Estimates for ideal, clean interfaces

Within ML-estimated r2SCAN+rVV10, V6C5(0001) [P3112] on MgPd(110) [Pm-3m] is found to have a work of separation of 3.08 J m-2.

Ba3SnO(110) [Pm-3m] on ZrRh3(100) [Pm-3m] was studied in ML-estimated r2SCAN+rVV10, where its work of separation equals 2 J m-2.

Within ML-estimated r2SCAN+rVV10, Mg(10-11) [P63/mmc] on HfS2(0001) [P-3m1] (remark: this method failed a lab check: work of separation) is found to have a work of separation of 0.83 J m-2.